Values estimated by a neural network for known or invented materials (not first-principles results):

crystal & space group & theory & result \\
\hline
Sc2TeS & R-3m & ML-r2SCAN & plasma frequency 2.6 eV \\
La3GeS2 & Immm & ML-r2SCAN+rVV10 & plasma frequency 3.5 eV \\
Y$_{3}$Ru$_{2}$ & I4/mmm, #139 & ML-r2SCAN+rVV10 & plasma frequency 4.5 eV \\
LuCo & Pm$\bar{3}$m, #221 & ML-r2SCAN, from the Fermi surface & average Drude plasma frequency 3.5 eV \\
Sc$_{2}$TaAl$_{3}$Si$_{5}$Ni$_{4}$ & R3, #146 & ML-r2SCAN & plasma frequency 2.1 eV \\
HfZrCu & P4/mmm, #123 & ML-r2SCAN & plasma frequency 3.3 eV \\
Y$_{8}$Zn$_{26}$AgPd$_{4}$ & C2/m, #12 & ML-r2SCAN & plasma frequency 3.3 eV \\
TiGaGe & P4/nmm & ML-r2SCAN & plasma frequency 4.1 eV \\